Values estimated by a neural network (not calculations).

We ran ML-r²SCAN on Au3GaSi2 (P21/m) and found that its T_lum (film thickness 10 nm) is 17.0 %.
We ran ML-r²SCAN on PtCoZr (P-62m) (remark: probably metallic, and in good metals electrons carry most of the heat) and found that its minimum lattice thermal conductivity κ_min is 0.87 W/(m K).
We ran ML-r²SCAN on Ni2SrO2 (I4_1/amd) and found that its ωLO,max at Γ is 676 cm⁻¹.
We ran ML-r2SCAN with HSE06 band edges on S substituting for F in BaSiF6 (R-3m) (in the growth that favours it most) (remark: further charges may be stable) and found that its energy of formation for net charge +1 with the electron chemical potential at the VBM is -0.62 eV.
We ran ML-r²SCAN on Cr2HfLi (Fm-3m) and found that its Js is 0.034 T.
We ran ML-r2SCAN+rVV10 on InBiSe2 (P4/mmm) and found that its imaginary dielectric function ε2 (interband only) at 3 eV is 15.4.
When Co3Ca2Ge5 (Ibam) is calculated with ML-r²SCAN, the E(lowest non-FM order) − E(FM) is -3 meV per magnetic atom.
When SrFeSi2O6 (Pbcn) is calculated with ML-r2SCAN+rVV10 and r2SCAN, the hole polaron binding energy is 392 meV.
When In3BiMg2O8 (R3m) is calculated with ML-r²SCAN, the maximum longitudinal piezoelectric strain constant is 6.7 pC/N.
When SrZnN2 (P-1) is calculated with ML-r2SCAN+rVV10, the atomic volume is 15.1 A^3/atom.
When Al6ZnHf (P4/mmm) is calculated with ML-r²SCAN, the solar absorptivity of the opaque material is 28.1 %.
We ran ML-r²SCAN on RhPt3Ca2Si4 (P-4m2) and found that its solar absorptivity of the opaque material is 38.0 %.
When Co5Ge (C2/m) is calculated with ML-r²SCAN, the elastic constant C33 is 303 GPa.
We ran ML-r2SCAN+rVV10 on Zr2Se(110) [Pnnm]/GaAs(110) [F-43m] and found that its closest atomic contact across the interface is 2.59 angstrom.
We ran ML-r2SCAN+rVV10 on Pm-3m YZn(110) on Pm-3m HoRh(111), fit 4 and found that its work function difference (YZn minus HoRh) is -0.23 eV.
When SrZnGa2S5 (P1) (at 300 K) is calculated with ML-r²SCAN, the κ_lat is 1.37 W/(m K).
We ran ML-r²SCAN on SPd2Zn5 (I4/mmm) and found that its ρλ along the most favorable axis is 11.6 ×10⁻¹⁶ Ω m².
When CuAl2(101) [I4/mcm]/LaSeF(10-10) [P6_3/mmc] is calculated with ML-r2SCAN+rVV10, the interfacial dipole shift is 1.12 eV.
We ran ML-r²SCAN on Ta3B8Pt3Rh22 (P-1) and found that its DOS at the Fermi level is 0.76 per eV per atom.
When Ti3Ni4Au2Sb2 (I-42m) is calculated with ML-r²SCAN, the maximum piezoelectric energy-harvesting figure of merit (FOM) is 1.01 GPa.
We ran ML-r²SCAN on Be12Co3NbSr2 (P6/mmm) and found that its atomic volume is 12.0 A^3/atom.
We ran ML-r2SCAN+U+rVV10 on KSr2In2Cl7 (C2/m) and found that its density of states effective mass of holes is 4.9 m₀.
When an InGaAs (56.25% In)/In0.25Ga0.75As0.375P0.625 heterostructure, pseudomorphic on GaP0.5Sb0.5(001) is calculated with ML-HSE06 with spin–orbit coupling, the predicted band gap Eg of In0.5625Ga0.4375As is 0.65 eV.
When ordered TiGa1.5Al1.5 (P-4m2) is calculated with ML-r²SCAN, the abs. cross section per particle volume (small sphere in water, 700–1350 nm) is 4.77 μm²/μm³.